Surrogate-model predictions for possibly hypothetical materials (not calculations):

When Bi₂Nb₄O₁₃ [C2, monoclinic] is calculated with ML-r²SCAN, the estimated band gap E_g is 2.8 eV.
When Cd₆VO₈ [Fm3̄m, cubic] is calculated with ML-r²SCAN+U, the hole effective mass is 2.6 mₑ.
We ran ML-HSE06 + SOC on a Ga₀.₆₈₇₅In₀.₃₁₂₅Sb/Ga₀.₅In₀.₅As heterostructure, coherently strained to (001)-oriented GaSb (remark: this method failed a lab check) and found that its VBO (In₀.₃₁₂₅Ga₀.₆₈₇₅Sb − In₀.₅Ga₀.₅As) is 0.5 eV.
We ran ML-r²SCAN+U on BaMgTiCrIn₂F₁₁ [P1̄, triclinic] and found that its estimated band gap E_g is 1.7 eV.
We ran ML-r²SCAN on NbCuSn₄ [P4/mcc, tetragonal] and found that its plasma frequency is 4.2 eV.
When CeNb₂O₆ [P4₂/mnm, tetragonal] is calculated with ML-HSE06, the estimated band gap E_g is 0.5 eV.
When the (112̄0) Ba₇SrAu₃ surface [P3m1, trigonal] is calculated with ML-r²SCAN, the workfunction is 2.4 eV.
When BaLa₂AlO₄N [I4/mcm, tetragonal] is calculated with ML-r²SCAN+rVV10, the hole effective mass is 1.2 mₑ.
When V₃Al on an a-ZrO₂ substrate is calculated with ML-r²SCAN (remark: a learned potential made the glass), the work of adhesion W_ad for rigid separation is 2.9 J m⁻².
When Fe₅Sb [Cmmm, orthorhombic] is calculated with ML-r²SCAN, the plasma frequency is 5.0 eV.
When Ni₂Si(100) with a Sb(0001) overlayer is calculated with ML-r²SCAN+rVV10 (remark: this method failed a lab check), the separation work is 1.5 J m⁻².
When LaAl0.75Sc0.25O3/NaTa0.5Sb0.5O3 on Ba0.5Sr0.5TiO3(001) is calculated with an ML model of a dielectric-dependent hybrid + SOC (remark: this method failed a lab check), the VBO (LaAl₀.₇₅Sc₀.₂₅O₃ − NaTa₀.₅Sb₀.₅O₃) is 0.4 eV.
When Mn₄Al₂InCu [P4/nmm, tetragonal] is calculated with ML-r²SCAN, the formation energy from the elements is -0.1 eV atom⁻¹.
We ran ML-HSE06 on the (101) Li₂BeSnTe₄ surface [I4̄2m, tetragonal] (from the bulk band edges) and found that its ionization energy is 5.5 eV.
When the (10-1) surface of Ti3NbO [C2/m] is calculated with ML-r²SCAN, the surface energy σ is 2.0 J m⁻².
We ran ML-r²SCAN+U on MgScTeO₄ [Imma, orthorhombic] (remark: without LO-TO splitting) and found that its highest optical phonon frequency at Γ is 643 cm⁻¹.
When amorphous Ga32Se48Ti20 is calculated with ML-r²SCAN+rVV10 (remark: a learned potential made the glass), the formation energy E_f is -0.7 eV atom⁻¹.
We ran an ML model of a dielectric-dependent hybrid + SOC on a PbSnO₃/YScO₃ heterostructure, coherently strained to (001)-oriented NdGaO₃ (remark: this method failed a lab check) and found that its CBO (YScO₃ − PbSnO₃) is 3.1 eV.
When SbNiGe₂ [Cmcm, orthorhombic] is calculated with ML-r²SCAN, the ρ(300 K) is 23 micro-ohm cm.
When Sr_K in KSr₂AtO₆ [R3̄, rhombohedral] is calculated with ML-r²SCAN with HSE06 band edges (remark: further charges may be stable), the (0/+) thermodynamic transition level above the valence band edge is 2.5 eV.
When Pd₃Sn₄ [C2/m, monoclinic] is calculated with ML-r²SCAN, the shear modulus G is 34 GPa.
When Ba₂TiPoO₆ [Fm3̄m, cubic] is calculated with ML-r²SCAN, the m_e* is 1.2 mₑ.
When Nb-ended NbB₂(0001) with an Ir(001) overlayer is calculated with ML-r²SCAN+rVV10 (remark: this method failed a lab check), the separation work is 6.6 J m⁻².
When Na₂Pd(NO₃)₄ [P2₁/c, monoclinic] is calculated with ML-r²SCAN, the hole effective mass is 15 mₑ.
We ran ML-r²SCAN on Ta₃V₃HgSe₆N₃ [P4mm, tetragonal] and found that its formation energy from the elements is -1.0 eV atom⁻¹.
When interstitial Li in HfSnO4 [Cmmm] is calculated with ML-r²SCAN with HSE06 band edges (remark: further charges may be stable), the (0/+) thermodynamic transition level above the valence band edge is 4.0 eV.
When C₈H₅NO₈U [C2/c, monoclinic] is calculated with ML-HSE06, the estimated band gap E_g is 4.0 eV.
We ran ML-r²SCAN+rVV10 on amorphous Si52Al34B14 oxynitride with 39% N (remark: a learned potential made the glass) and found that its formation energy E_f is -2.2 eV atom⁻¹.
We ran ML-r²SCAN with HSE06's shift on amorphous Zr45La41Te14 oxynitride with 34% N (remark: a learned potential made the glass; this method failed a lab check) and found that its estimated Tauc-plot optical bandgap is 3.1 eV.
When Cs₉BaH₁₈PtRh₃ [Fm3̄m, cubic] is calculated with ML-r²SCAN, the m_e* is 1.1 mₑ.
We ran ML-r²SCAN on neutral V_O in KSc₂Zn₂BiSe₂O₁₂ [Pnma, orthorhombic] (O-rich) and found that its E_f is 1.9 eV.
When FeCu₁₀Sn₄O₂₂ [C2/m, monoclinic] is calculated with ML-r²SCAN+U, the formation energy from the elements is -1.1 eV atom⁻¹.